Estimated by a model fitted to DFT

Crystal	Functional	Remark	Interfacial work of separation [J/m²]
cubic CdSe (100) with a Sr2ZnN2 (001) overlayer	ML-estimated r2SCAN+rVV10	-	0.87
Cr3C2 (001) with an Al (110) overlayer	ML-estimated r2SCAN+rVV10	-	3.36
TaB (001) with a Pt2Ge3 (100) overlayer	ML-estimated r2SCAN+rVV10	-	3.79
Ag (111) with a Sb2Te (0001) overlayer	ML-estimated r2SCAN+rVV10	-	1.01
LiGa (100) with a Nb3Al2C (100) overlayer	ML-estimated r2SCAN+rVV10	-	2.89
Pt (100) with a V3Ge (111) overlayer	ML-estimated r2SCAN+rVV10	-	5.62
R-3m Ti8C5(0001) on P63mc GaN(10-10)	ML-estimated r2SCAN+rVV10	this method failed a lab check: work of separation	4.05
P213 PtAl(110) on Pnma Ca3SiO(001)	ML-estimated r2SCAN+rVV10	this method failed a lab check: work of separation	2.49
Zn3Mo2O9 (101) with a Ba2ZrS4 (001) overlayer	ML-estimated r2SCAN+rVV10	-	0.74
Fd-3m LaRu2(110) on Pnma Pd3B(001)	ML-estimated r2SCAN+rVV10	-	3.38
Sr2NI (10-14) with an AgAlTe2 (110) overlayer	ML-estimated r2SCAN+rVV10	-	0.7
LuIr2 (111) with a ZrMo2 (111) overlayer	ML-estimated r2SCAN+rVV10	-	6.17